* Ag2MgSiSe4 [Pc], temperature: 300: ML-DFT (r2SCAN) mean lattice thermal conductivity with one isotope of each element at 300 K by the Boltzmann equation in r2SCAN 0.43 W/(m K)
* diarsenic pentaselenide (As2Se5) [P21/c], 300 K: ML-r²SCAN+rVV10 isotopically pure lattice thermal conductivity 0.55 W/(m K)
* Mn2Si(As2O7)2 [C2/c], at 300 K: ML-r²SCAN+U isotopically pure lattice thermal conductivity 1.85 W/(m K)
* Pr2US5 [Pnma], 300 K: ML-DFT (r2SCAN) isotopically pure lattice thermal conductivity 2.38 W/(m K)
* Ba2SnGeP4 [I-4], at 300 K: ML-DFT (r2SCAN) isotopically pure lattice thermal conductivity 1.21 W/(m K)
* C16H12N2OS [P-1], at 300 K: ML-DFT (r2SCAN) isotopically pure lattice thermal conductivity 1.62 W/(m K)
* ZnZrAs2O8 [C2/c], temperature: 300: ML-DFT (r2SCAN) mean lattice thermal conductivity with one isotope of each element at 300 K by the Boltzmann equation in r2SCAN 2.32 W/(m K)
* Ge3SiTe5 [P21/c], at 300 K: ML-r²SCAN+rVV10 isotopically pure lattice thermal conductivity 0.69 W/(m K)
* Sr2ErBiO6 [P21/c], at 300 K: ML-DFT (r2SCAN) isotopically pure lattice thermal conductivity 3.4 W/(m K)
* ordered Sr0.5Ca2.5CdO4 [Cmmm], 300 K: ML-DFT (r2SCAN) isotopically pure lattice thermal conductivity 7.2 W/(m K)
* In7AlAs8 [F-43m], at 300 K: ML-r²SCAN+rVV10 isotopically pure lattice thermal conductivity 16.8 W/(m K)
* AgMgAlF6 [P-31c], 300 K: ML-DFT (r2SCAN) isotopically pure lattice thermal conductivity 2.24 W/(m K)
* SrEr2Al4As2Se7 [R3m], 300 K: ML-r²SCAN+rVV10 isotopically pure lattice thermal conductivity 2.78 W/(m K)
* SrCrSe2O2 [P-1]: ML-DFT (r2SCAN) mean lattice thermal conductivity with one isotope of each element at 300 K by the Boltzmann equation in r2SCAN 1.55 W/(m K)
* Ca3Mg3Zn2NiF18 [P-3m1], 300 K: ML-r²SCAN+U isotopically pure lattice thermal conductivity 4.2 W/(m K)
* ordered SnGeSe1.5S1.5 [Imm2], 300 K: ML-r²SCAN+rVV10 isotopically pure lattice thermal conductivity 1.96 W/(m K)